# Predictions of a model fitted to DFT for materials that may not exist

ML-HSE06 gives monoclinic LaMoN3 [C2/c] a predicted least direct gap of 3.2 eV.

ML-r²SCAN gives hexagonal W4ZrN3 [P6_3/mmc] a permittivity at 633 nm (ε2) of 19.